Estimates, from a fitted model

# ML-estimated formation enthalpy [eV/atom]; ML-estimated melting temperature [K]; ML-estimated mean atomic volume [Å³]; ML-estimated hardness [gigapascals]
Pmma PdW -0.03, 2187, 14.93, 5.1
Eu₅Si₃ -0.67, 1496, 28.8, 2.68
OsRhCl7 -0.69, 551, 23.6, 1.75
BaI₆Zn₂ -1.18, 753, 39.9, 0.74
CoH₅C₂Cl -0.24, 448, 10.41, 1.69
Rb₂SnH₆ -0.14, 580, 17.76, 1.26
Gd₄N₃ -1.55, 2164, 17.73, 6.4
SnTi₄ -0.30, 1725, 17.76, 5.1